| formula | functional | remark | WF_eff [eV] |
|---|---|---|---|
| amorphous ZrO2 with a Bi3Ru metal gate | ML-DFT (r2SCAN) | a learned potential made the glass; this method failed a lab check | 4.30 |